# Machine-learning estimates for real and hypothetical materials

Calculations on a-Si22.4B10.8Zn2.9O63.9 with ML-r2SCAN with HSE06's shift (remark: a learned potential made the glass; this method failed a lab check) yield an estimated Tauc gap of 6.58 eV.
With ML-r2SCAN with HSE06's shift, we obtain for a-Hf–Ga–O–N (34 at.% Hf, 1.1 at.% Ga, 55.9 at.% O and 9.1 at.% N) (remark: a learned potential made the glass; this method failed a lab check) an estimated Tauc gap of 4.17 eV.
Calculations on a-AgSiSe (atomic ratio Ag:Si:Se = 8:33:59) with ML-r2SCAN with HSE06's shift (remark: a learned potential made the glass; this method failed a lab check) yield an estimated Tauc gap of 2.04 eV.
Calculations on a-La18.5Bi12.3Ge4.2Hf3.5O61.5 with ML-r2SCAN with HSE06's shift (remark: a learned potential made the glass; this method failed a lab check) yield an estimated Tauc gap of 3.62 eV.
Calculations on a-InTeSe (atomic ratio In:Te:Se = 31:28:41) with ML-r2SCAN with HSE06's shift (remark: a learned potential made the glass; this method failed a lab check) yield an estimated Tauc gap of 1.00 eV.
Calculations on amorphous Si78Ga12Zr10 oxynitride with 66% N with ML-r2SCAN with HSE06's shift (remark: a learned potential made the glass; this method failed a lab check) yield an estimated Tauc gap of 3.68 eV.
With ML-r2SCAN with HSE06's shift, we obtain for a-Ta14.3Si8.6P6.9O70.2 (remark: a learned potential made the glass; this method failed a lab check) an estimated Tauc gap of 4.95 eV.
With ML-r2SCAN with HSE06's shift, we obtain for a-Hf19.7Zr7Si6.7O66.7 (remark: a learned potential made the glass; this method failed a lab check) an estimated Tauc gap of 5.46 eV.
With ML-r2SCAN with HSE06's shift, we obtain for a-Zr23.8Al6.5Si4.1O65.6 (remark: a learned potential made the glass; this method failed a lab check) an estimated Tauc gap of 5.29 eV.
With ML-r2SCAN with HSE06's shift, we obtain for a-B35.1Ta3.5O61.4 (remark: a learned potential made the glass; this method failed a lab check) an estimated Tauc gap of 5.88 eV.
With ML-r2SCAN with HSE06's shift, we obtain for a-Y32.6Si6.2O61.2 (remark: a learned potential made the glass; this method failed a lab check) an estimated Tauc gap of 5.50 eV.
Calculations on a-Si22.5B7Al4.1Na3.3O63.2 with ML-r2SCAN with HSE06's shift (remark: a learned potential made the glass; this method failed a lab check) yield an estimated Tauc gap of 7.30 eV.
With ML-r2SCAN with HSE06's shift, we obtain for a-Ta–Sc–Zr–O–N (16.5 at.% Ta, 12.5 at.% Sc, 6.8 at.% Zr, 45.6 at.% O and 18.6 at.% N) (remark: a learned potential made the glass; this method failed a lab check) an estimated Tauc gap of 3.54 eV.
Calculations on a-Al16.5Sr15.2Ti4.9Hf4.5O58.8 with ML-r2SCAN with HSE06's shift (remark: a learned potential made the glass; this method failed a lab check) yield an estimated Tauc gap of 4.85 eV.
Calculations on amorphous Si76Zr19Al5 oxynitride with 26% N with ML-r2SCAN with HSE06's shift (remark: a learned potential made the glass; this method failed a lab check) yield an estimated Tauc gap of 4.24 eV.
Calculations on a-SbTeSe (atomic ratio Sb:Te:Se = 5:12:83) with ML-r2SCAN with HSE06's shift (remark: a learned potential made the glass; this method failed a lab check) yield an estimated Tauc gap of 1.13 eV.
With ML-r2SCAN with HSE06's shift, we obtain for a-MgAsSe (atomic ratio Mg:As:Se = 5:24:71) (remark: a learned potential made the glass; this method failed a lab check) an estimated Tauc gap of 1.57 eV.
With ML-r2SCAN with HSE06's shift, we obtain for a-GeAsTeSe (atomic ratio Ge:As:Te:Se = 14:3:61:22) (remark: a learned potential made the glass; this method failed a lab check) an estimated Tauc gap of 0.76 eV.
Calculations on a-Al–Hf–Ba–O–N (36.2 at.% Al, 4.3 at.% Hf, 2.1 at.% Ba, 42.5 at.% O and 14.9 at.% N) with ML-r2SCAN with HSE06's shift (remark: a learned potential made the glass; this method failed a lab check) yield an estimated Tauc gap of 4.59 eV.
Calculations on a-HfGeTe (atomic ratio Hf:Ge:Te = 41:35:24) with ML-r2SCAN with HSE06's shift (remark: a learned potential made the glass; this method failed a lab check) yield an estimated Tauc gap of 1.84 eV.
With ML-r2SCAN with HSE06's shift, we obtain for a-Ti16.4La9.8Hf8.7O65 (remark: a learned potential made the glass; this method failed a lab check) an estimated Tauc gap of 4.39 eV.
Calculations on a-Si–Al–O–N (24.5 at.% Si, 14.4 at.% Al, 42.2 at.% O and 18.9 at.% N) with ML-r2SCAN with HSE06's shift (remark: a learned potential made the glass; this method failed a lab check) yield an estimated Tauc gap of 5.51 eV.
Calculations on a-Ti22.6Ta7.6Nb1.6O68.2 with ML-r2SCAN with HSE06's shift (remark: a learned potential made the glass; this method failed a lab check) yield an estimated Tauc gap of 4.11 eV.
Calculations on a-Si16.6B12Mg10.1O61.3 with ML-r2SCAN with HSE06's shift (remark: a learned potential made the glass; this method failed a lab check) yield an estimated Tauc gap of 6.75 eV.
Calculations on a-Ta21.2Sr13O65.9 with ML-r2SCAN with HSE06's shift (remark: a learned potential made the glass; this method failed a lab check) yield an estimated Tauc gap of 5.03 eV.
Calculations on amorphous Sn63Al28Nb9 oxynitride with 32% N with ML-r2SCAN with HSE06's shift (remark: a learned potential made the glass; this method failed a lab check) yield an estimated Tauc gap of 2.58 eV.
With ML-r2SCAN with HSE06's shift, we obtain for a-SbTeSe (atomic ratio Sb:Te:Se = 9:87:4) (remark: a learned potential made the glass; this method failed a lab check) an estimated Tauc gap of 0.46 eV.
Calculations on amorphous Sn42In47S11 with ML-r2SCAN with HSE06's shift (remark: a learned potential made the glass; this method failed a lab check) yield an estimated Tauc gap of 0.31 eV.
Calculations on a-ZrLaAlOx (Zr:La:Al = 76:18:6) with ML-r2SCAN with HSE06's shift (remark: a learned potential made the glass; this method failed a lab check) yield an estimated Tauc gap of 5.20 eV.
Calculations on a-GeTeSe (atomic ratio Ge:Te:Se = 18:9:73) with ML-r2SCAN with HSE06's shift (remark: a learned potential made the glass; this method failed a lab check) yield an estimated Tauc gap of 1.49 eV.
Calculations on a-SiAsTe (atomic ratio Si:As:Te = 22:26:52) with ML-r2SCAN with HSE06's shift (remark: a learned potential made the glass; this method failed a lab check) yield an estimated Tauc gap of 0.97 eV.
With ML-r2SCAN with HSE06's shift, we obtain for a-GeSbTeS (atomic ratio Ge:Sb:Te:S = 20:16:18:46) (remark: a learned potential made the glass; this method failed a lab check) an estimated Tauc gap of 1.35 eV.